Properties predicted by machine learning for real and hypothetical materials (not first-principles results)

ML-r2SCAN+rVV10 predicts that the Cd$_{3}$SeS$_{2}$(1 1 1) surface (Fdd2) (from the bulk band edges) has an ionization potential of 6.19 eV.

ML-HSE06 predicts that the (112) surface of CsMgSb (P4/nmm) (from the bulk band edges) has an ionization potential of 3.51 eV.

ML-r2SCAN+rVV10 predicts that the RuPaSiP$_{7}$(11-20) surface (P-3) (from the bulk band edges) has an ionization potential of 5.22 eV.

ML-r2SCAN gives the Mg$_{3}$BO$_{3}$As(11-24) surface (P6$_{3}$/mmc) (from the bulk band edges) an ionization potential of 4.62 eV.